InxAl1−xN (x = 0.25)/InxGa1−xN (x = 0.1875) heterostructure, coherently strained to (0001)-oriented GaN; ML-HSE06 + SOC (remark: this method failed a lab check); valence-band offset (In0.25Al0.75N minus In0.1875Ga0.8125N): -0.38 eV
AlP/AlxGa1−xAs (x = 0.6875) heterostructure, coherently strained to (110)-oriented Zn0.25Mg0.75S; ML-HSE06 + SOC (remark: this method failed a lab check); valence-band offset (AlP minus Al0.6875Ga0.3125As): -0.73 eV
In0.125Ga0.875As0.1875Sb0.8125/InxAl1−xAs (x = 0.0625) heterostructure, coherently strained to (110)-oriented GaSb; ML-HSE06 + SOC (remark: this method failed a lab check); valence-band offset (In0.125Ga0.875As0.1875Sb0.8125 minus In0.0625Al0.9375As): 0.78 eV
In0.0625Al0.9375As0.4375P0.5625/Zn0.8125Mg0.1875S0.125Se0.875 heterostructure, coherently strained to (001)-oriented In0.5625Ga0.4375P; ML-HSE06 + SOC (remark: this method failed a lab check); valence-band offset (In0.0625Al0.9375As0.4375P0.5625 minus Zn0.8125Mg0.1875S0.125Se0.875): 0.52 eV